Predictions of a model fitted to DFT for known or invented materials (not first-principles results):

According to ML-DFT (r2SCAN), hexagonal Ta$_2$MoB$_6$ in P6/mmm has a permittivity at 633 nm (ε1) of -17.
According to ML-r2SCAN+rVV10, tetragonal Ca$_5$OS$_4$ in P4$_2$/n has a vibrational free energy (600 K) of -112 meV/atom.
According to ML-r2SCAN+rVV10, tetragonal In$_8$Pd$_3$Pt$_{21}$ in I4/mmm has a cohesive energy of 5.4 eV/atom.
According to ML-DD-r2SCANH, tetragonal Mg$_3$SiO$_5$ in I4/mcm has an excess of the least direct gap over the band gap by DD-r2SCANH of 0.00 eV.